Predictions of a model fitted to DFT for materials that may not exist (not calculations).

Compound  Symmetry  System  Theory  Remark  Result
BeSb21O28F9  Fd-3m  -  ML-HSE06  -  electronic permittivity 3.98
La₃Y₈Te₆Ir₂Pd₃  #127  -  ML-r²SCAN  -  plasma frequency 2.25 eV
a-ZrO₂ covered by Hf₃Ca  -  -  ML-r²SCAN  a learned potential made the glass  unrelaxed work of separation 3.55 J/m²
C8H11ClCoN3O5P  C2/m  (001) surface  ML-r2SCAN+rVV10  -  surface energy 0.21 J/m2
junction between AlSb₀.₅₆₂₅As₀.₄₃₇₅ and In₀.₁₂₅Al₀.₆₂₅Ga₀.₂₅As₀.₃₁₂₅Sb₀.₆₈₇₅, coherently strained to (110)-oriented Ge  -  -  ML-HSE06 with spin–orbit coupling  this method failed a lab check  electron barrier from the first layer into the second 0.12 eV
palladium (001)/silicon nitride (101̄0) (α-silicon nitride structure) stack  -  -  ML-r2SCAN+rVV10 with HSE06 band edges  -  electron barrier 4.38 eV
cubic PdSe₂  -  -  ML-r²SCAN  -  resistivity at 300 K 73 μΩ cm
Ba₄Tl₃As₄PtO₂₄(101)  #81  -  ML-r²SCAN  -  surface energy 0.55 J/m2
La₃S₄Ge₄(105)  #71  -  ML-r2SCAN+rVV10  -  surface energy 0.70 J/m2
X1-Y₂SiO₅  -  Zr_Y center, Δμ at the growth limit of lowest defect ΔHf  ML-r2SCAN with HSE06 band edges  further charges may be stable  formation energy with Fermi level in mid gap -0.36 eV
amorphous SiO2/HfO2 with an oxide layer of 50% Ge and 50% Zr, at 3.6×10¹⁴ cations/cm²  -  -  ML-r²SCAN  a learned potential made the glass; this method failed a lab check; the HfO2 is largely crystalline  threshold shift -0.083 V
ZnS₂O₆F₂  #148  -  ML-r²SCAN  -  shear modulus 14.7 GPa
amorphous Nb26As6Te68  -  -  ML-r2SCAN+rVV10  a learned potential made the glass  formation energy -0.22 eV/atom
Y5CBi4  I4/m  (001) surface  ML-r²SCAN  -  surface energy 0.54 J/m2
Lu5Si3 on O-terminated diamond(001)  -  -  ML-r²SCAN  -  interface energy -5.34 J/m²
YMn9Si4  I4/mcm  (110) surface  ML-PBEsol  -  surface energy 2.61 J/m2